Crystal, Space group, Method, Remark, "Predicted smallest direct band-gap energy E_g,dir [eV]"
Rb2O, "Fm-3m, cubic", ML-DFT-HSE06, -, 2.88
NH4BPO4Cl, "P2_13, cubic", ML-DFT-HSE06, -, 7.42
Li2SnTe4, "Pnma, orthorhombic", ML-DFT-HSE06, -, 1.17
zircon-type DyVO4, -, ML-r²SCAN+U, 4f levels left out, 3.47
CsBaNbSe4, "P2_1/m, monoclinic", ML-r²SCAN+rVV10, -, 2.14
C20H34N2BaO10, "P-1, triclinic", ML-r²SCAN+rVV10, -, 3.97
YF3, "P-3c1, trigonal", ML-DFT-HSE06, -, 9.52
BaSr3Sn2Te8, "P3, trigonal", ML-DFT-HSE06, -, 1.56
Fr2LiAl3F12, R-3m, ML-DFT-r2SCAN, -, 7.99
K3Sn(N12Br12)Br3, "R3, rhombohedral", ML-DFT-HSE06, -, 2.67
GdZr2Ni2CoSb3, "P3m1, trigonal", ML-DFT-HSE06, -, 0.84
KCo3Se2, "P-3m1, trigonal", ML-rev-vdW-DF2, -, 0.39
AgInMo2O8, P2/c, ML-DFT-r2SCAN, -, 1.96
Ag2PdF6, "P4_2/mnm, tetragonal", ML-DFT-HSE06, -, 2.21
RbTlEr4Ta2Te4O24, "P2_1, monoclinic", ML-PBE0, 4f levels left out, 4.60
LiPuSe2O8, I-4, ML-r²SCAN+U, -, 1.40
Na2NbOF5, "Cm, monoclinic", ML-DFT-r2SCAN, -, 5.13
RbBaYWO6, "F-43m, cubic", ML-DFT-HSE06, -, 3.94
Ti3CoO6, "P-1, triclinic", ML-r²SCAN+U+rVV10, -, 0.81
LiGaFeSbO6, Pna21, ML-r²SCAN+rVV10, -, 2.10
Ba2Sr3Sb4, "P2_1/c, monoclinic", ML-r²SCAN+rVV10, -, 0.75
RbAgCuP, "Pmmn, orthorhombic", ML-DFT-r2SCAN, -, 1.08
CoF2, "Pbca, orthorhombic", ML-DFT-HSE06, -, 5.00
La2NiSnS6, Pm, ML-DFT-HSE06, -, 1.80
PbSnSe2, "R-3m, rhombohedral", ML-DFT-HSE06, -, 0.29
Ba4Zr4PbO3(PO4)(P2O7)3, "P1, triclinic", ML-r²SCAN+U, -, 1.29
Gd5Nb3O15, "Pnc2, orthorhombic", ML-HSE06+D3, -, 4.47
Mn2MoO5, "P-1, triclinic", ML-DFT-r2SCAN, -, 1.15
Ba3C6O9N4, "P3, trigonal", ML-DFT-r2SCAN, -, 3.82
HfTi3O8, "Pc, monoclinic", ML-DFT-HSE06, -, 4.24
Rb4SnAs2F14, P-1, ML-DFT-HSE06, -, 6.34
PbMgNiF6, "P-31c, trigonal", ML-r²SCAN+U, -, 4.93